# ML estimates (not first-principles results)

Calculations on the junction between Ga0.75Al0.25As0.375Sb0.625 and InxGa1−xAs (x = 0.125), pseudomorphic on GaAs(001) with ML-HSE06 + SOC (remark: this method failed a lab check) yield a valence-band edge of Ga0.75Al0.25As0.375Sb0.625 above that of In0.125Ga0.875As of 0.6 eV.
Calculations on the junction between AlxGa1−xAs (x = 0.3125) and Ge, pseudomorphic on GaAs(001) with ML-HSE06 + SOC (remark: this method failed a lab check) yield a valence-band edge of Al0.3125Ga0.6875As above that of Ge of -0.8 eV.
Calculations on the junction between Si1−xGex (x = 0.25) and Si1−xSnx (x = 0.03125), pseudomorphic on Si(001) with ML-HSE06 + SOC (remark: this method failed a lab check) yield a valence-band edge of Si0.75Ge0.25 above that of Si0.96875Sn0.03125 of 0.1 eV.
With ML-HSE06 + SOC, we obtain for In0.1875Al0.8125As/In0.4375Al0.5625As0.1875P0.8125 on InP(001) (remark: this method failed a lab check) a valence-band edge of In0.1875Al0.8125As above that of In0.4375Al0.5625As0.1875P0.8125 of 0.2 eV.
With ML-HSE06 + SOC, we obtain for the junction between GaAs1−xSbx (x = 0.4375) and InxGa1−xAs (x = 0.5), pseudomorphic on InP(001) (remark: this method failed a lab check) a valence-band edge of GaAs0.5625Sb0.4375 above that of In0.5Ga0.5As of 0.3 eV.
With ML-HSE06 + SOC, we obtain for the junction between Si1−xGex (x = 0.28125) and Si1−xGex (x = 0.84375), pseudomorphic on Si0.875Ge0.125(001) (remark: this method failed a lab check) a valence-band edge of Si0.71875Ge0.28125 above that of Si0.15625Ge0.84375 of -0.6 eV.
With ML-HSE06 + SOC, we obtain for the junction between InxGa1−xAs (x = 0.9375) and ZnTe, pseudomorphic on ZnTe(001) (remark: this method failed a lab check) a valence-band edge of In0.9375Ga0.0625As above that of ZnTe of 0.1 eV.
Calculations on In0.125Al0.875As0.25P0.75/AlAs0.8125P0.1875 on AlAs0.8125P0.1875(001) with ML-HSE06 + SOC (remark: this method failed a lab check) yield a valence-band edge of In0.125Al0.875As0.25P0.75 above that of AlAs0.8125P0.1875 of -0.1 eV.
Calculations on Al0.375Ga0.625As0.625P0.375/In0.375Al0.5Ga0.125As on GaSb(001) with ML-HSE06 + SOC (remark: this method failed a lab check) yield a valence-band edge of Al0.375Ga0.625As0.625P0.375 above that of In0.375Al0.5Ga0.125As of 0.2 eV.
With ML-HSE06 + SOC, we obtain for the junction between AlxGa1−xSb (x = 0.625) and AlAs, pseudomorphic on In0.625Al0.375As(001) (remark: this method failed a lab check) a valence-band edge of Al0.625Ga0.375Sb above that of AlAs of 1.0 eV.
With ML-HSE06 + SOC, we obtain for the junction between GaAs1−xSbx (x = 0.4375) and In0.375Al0.3125Ga0.3125As, pseudomorphic on Al0.625Ga0.375As(001) (remark: this method failed a lab check) a valence-band edge of GaAs0.5625Sb0.4375 above that of In0.375Al0.3125Ga0.3125As of 0.6 eV.
Calculations on the junction between AlP1−xSbx (x = 0.0625) and In0.1875Ga0.8125As0.625P0.375, pseudomorphic on GaAs(110) with ML-HSE06 + SOC (remark: this method failed a lab check) yield a valence-band edge of AlP0.9375Sb0.0625 above that of In0.1875Ga0.8125As0.625P0.375 of -0.5 eV.
Calculations on In0.625Al0.1875Ga0.1875P/GaAs on Al0.9375Ga0.0625As(001) with ML-HSE06 + SOC (remark: this method failed a lab check) yield a valence-band edge of In0.625Al0.1875Ga0.1875P above that of GaAs of -0.5 eV.
With ML-HSE06 + SOC, we obtain for the junction between ZnxCd1−xSe (x = 0.375) and Cd0.875Mg0.125S0.8125Se0.1875, pseudomorphic on InP(001) (remark: this method failed a lab check) a valence-band edge of Zn0.375Cd0.625Se above that of Cd0.875Mg0.125S0.8125Se0.1875 of 0.5 eV.
With ML-HSE06 + SOC, we obtain for In0.5Ga0.5As/Al0.75Ga0.25As0.0625Sb0.9375 on InAs(001) (remark: this method failed a lab check) a valence-band edge of In0.5Ga0.5As above that of Al0.75Ga0.25As0.0625Sb0.9375 of -0.1 eV.
Calculations on the junction between AlxGa1−xAs (x = 0.25) and GaAs1−xPx (x = 0.6875), pseudomorphic on Al0.625Ga0.375P(110) with ML-HSE06 + SOC (remark: this method failed a lab check) yield a valence-band edge of Al0.25Ga0.75As above that of GaAs0.3125P0.6875 of 0.4 eV.
With ML-HSE06 + SOC, we obtain for the junction between AlAs1−xSbx (x = 0.6875) and Cd0.5Mg0.5S0.3125Se0.6875, pseudomorphic on In0.625Al0.375As(001) (remark: this method failed a lab check) a valence-band edge of AlAs0.3125Sb0.6875 above that of Cd0.5Mg0.5S0.3125Se0.6875 of 1.7 eV.
Calculations on the junction between AlAs1−xSbx (x = 0.6875) and In0.625Al0.375As0.75Sb0.25, pseudomorphic on AlAs0.3125Sb0.6875(001) with ML-HSE06 + SOC (remark: this method failed a lab check) yield a valence-band edge of AlAs0.3125Sb0.6875 above that of In0.625Al0.375As0.75Sb0.25 of 0.0 eV.
Calculations on the junction between In0.375Al0.4375Ga0.1875As0.5625Sb0.4375 and InAs1−xPx (x = 0.5), pseudomorphic on AlP0.8125Sb0.1875(001) with ML-HSE06 + SOC (remark: this method failed a lab check) yield a valence-band edge of In0.375Al0.4375Ga0.1875As0.5625Sb0.4375 above that of InAs0.5P0.5 of 0.5 eV.
With ML-HSE06 + SOC, we obtain for the junction between InxGa1−xAs (x = 0.4375) and ZnSe, pseudomorphic on In0.125Al0.875As(001) (remark: this method failed a lab check) a valence-band edge of In0.4375Ga0.5625As above that of ZnSe of 1.0 eV.
Calculations on the junction between InxAl1−xN (x = 0.125) and GaN, pseudomorphic on Al0.5Ga0.5N(10−10) with ML-HSE06 + SOC (remark: this method failed a lab check) yield a valence-band edge of In0.125Al0.875N above that of GaN of -0.5 eV.
With ML-HSE06 + SOC, we obtain for the junction between Al0.0625Ga0.9375As0.3125P0.6875 and AlxGa1−xP (x = 0.6875), pseudomorphic on GaAs(001) (remark: this method failed a lab check) a valence-band edge of Al0.0625Ga0.9375As0.3125P0.6875 above that of Al0.6875Ga0.3125P of 0.5 eV.
Calculations on the junction between Hg0.375Cd0.125Mg0.5Te and Hg0.5Mg0.5S0.125Se0.125Te0.75, pseudomorphic on CdTe(001) with ML-HSE06 + SOC (remark: this method failed a lab check) yield a valence-band edge of Hg0.375Cd0.125Mg0.5Te above that of Hg0.5Mg0.5S0.125Se0.125Te0.75 of 0.0 eV.
Calculations on the junction between AlAs and ZnSe, pseudomorphic on ZnS0.5Se0.5(001) with ML-HSE06 + SOC (remark: this method failed a lab check) yield a valence-band edge of AlAs above that of ZnSe of 0.5 eV.
Calculations on the junction between ZnxCd1−xSe (x = 0.375) and GaAs1−xSbx (x = 0.25), pseudomorphic on InP(001) with ML-HSE06 + SOC (remark: this method failed a lab check) yield a valence-band edge of Zn0.375Cd0.625Se above that of GaAs0.75Sb0.25 of -1.1 eV.
Calculations on the junction between ZnO and AlxGa1−xN (x = 0.8125), pseudomorphic on GaN(10−10) with ML-HSE06 + SOC (remark: this method failed a lab check) yield a valence-band edge of ZnO above that of Al0.8125Ga0.1875N of 0.5 eV.
With ML-HSE06 + SOC, we obtain for the junction between In0.375Ga0.625As0.125Sb0.875 and AlAs1−xSbx (x = 0.875), pseudomorphic on InAs(001) (remark: this method failed a lab check) a valence-band edge of In0.375Ga0.625As0.125Sb0.875 above that of AlAs0.125Sb0.875 of 0.6 eV.
With ML-HSE06 + SOC, we obtain for the junction between AlAs1−xSbx (x = 0.875) and GaAs1−xSbx (x = 0.5625), pseudomorphic on GaSb(001) (remark: this method failed a lab check) a valence-band edge of AlAs0.125Sb0.875 above that of GaAs0.4375Sb0.5625 of -0.4 eV.
Calculations on In0.3125Ga0.6875As0.75Sb0.25/Cd0.875Mg0.125S0.8125Te0.1875 on InP(001) with ML-HSE06 + SOC (remark: this method failed a lab check) yield a valence-band edge of In0.3125Ga0.6875As0.75Sb0.25 above that of Cd0.875Mg0.125S0.8125Te0.1875 of 1.2 eV.
Calculations on In0.3125Ga0.6875As0.75Sb0.25/MgS0.5Se0.25Te0.25 on AlSb(001) with ML-HSE06 + SOC (remark: this method failed a lab check) yield a valence-band edge of In0.3125Ga0.6875As0.75Sb0.25 above that of MgS0.5Se0.25Te0.25 of 1.5 eV.
Calculations on the junction between InxAl1−xP (x = 0.9375) and In0.125Al0.125Ga0.75As0.9375Sb0.0625, pseudomorphic on AlAs0.75Sb0.25(001) with ML-HSE06 + SOC (remark: this method failed a lab check) yield a valence-band edge of In0.9375Al0.0625P above that of In0.125Al0.125Ga0.75As0.9375Sb0.0625 of -0.5 eV.
Calculations on the junction between Si0.21875Ge0.6875Sn0.09375 and Si, pseudomorphic on Ge(110) with ML-HSE06 + SOC (remark: this method failed a lab check) yield a valence-band edge of Si0.21875Ge0.6875Sn0.09375 above that of Si of 0.6 eV.